ML-r²SCAN+rVV10 predicts that 1L-WSSe (Se side down) supported on Os(10-10) has a work of adhesion W_adh for rigid separation of 1.35 J/m2. ML-r²SCAN gives Ti5MnCo6 (Immm) a bulk modulus K of 168 GPa. ML-r²SCAN+rVV10 gives Rh(111) deposited on Ti-terminated Ti3AlC2(0001) (remark: this method failed a lab check) a W_sep of 6.10 J/m2. ML-HSE06 gives Mg3ZnIn8O16 (P-4m2, tetragonal) an estimated bandgap of 3.28 eV. an ML model of a learned potential gives amorphous S80Sc20 oxynitride with 9% N a dens. of 3.01 g/cm3. ML-r²SCAN+rVV10 with HSE06 band edges gives P63/mmc Mg(0001) on Cm ScAl3N4(010) [wurtzite (11-20)] (remark: this method failed a lab check) a Schottky barrier height for electrons of 2.09 eV. ML-r²SCAN gives CaMnF4 (I41/a) a bulk modulus K of 85 GPa. ML-r²SCAN gives SrCo2MnAl (I-4m2, tetragonal) a formation enthalpy of 0.01 eV atom⁻¹. ML-r²SCAN predicts that Ca2Zn13Co18Si3 (R-3m) has a formation enthalpy of -0.10 eV atom⁻¹. ML-r²SCAN gives SiIn2Ga (I-4m2) a bare plasma frequency ωpl of 7.68 eV. ML-r²SCAN+rVV10 gives W(110) deposited on C54-structured TiSi2(001) (remark: this method failed a lab check) a W_sep of 4.81 J/m2. ML-r²SCAN+rVV10 gives ZnAg3 (Pm-3m, cubic) an estimated bandgap of 0.00 eV.